ML-HSE06 with spin–orbit coupling predicts that the In0.1875Al0.8125As0.75P0.25/Ga0.5625Al0.4375As interface, (001) orientation, at the in-plane lattice constant of In0.75Al0.25As (remark: this method failed a lab check) has an electron barrier from the first layer into the second of -0.04 eV.

ML-HSE06 with spin–orbit coupling predicts that the In0.8125Ga0.1875As0.6875P0.3125/Ga0.625Al0.375Sb interface, (001) orientation, at the in-plane lattice constant of InP (remark: this method failed a lab check) has an electron barrier from the first layer into the second of 0.89 eV.

ML-HSE06 with spin–orbit coupling gives the Al0.375In0.625As/GaP interface, (110) orientation, at the in-plane lattice constant of InP (remark: this method failed a lab check) an electron barrier from the first layer into the second of -0.14 eV.

ML-HSE06 with spin–orbit coupling gives CdS0.1875Se0.8125/GaP on ZnTe(001) (remark: this method failed a lab check) an electron barrier from the first layer into the second of 0.21 eV.